# Surrogate-model predictions for materials that may not exist

ML-r2SCAN with HSE06 band edges run on K2ZrSi3O9 [P6_3/m, No. 176], As-for-Si substitution (As_{Si}), under the most favorable growth conditions for the defect (remark: further charges may be stable) finished: formation energy (EF = Eg/2) = 1.01 eV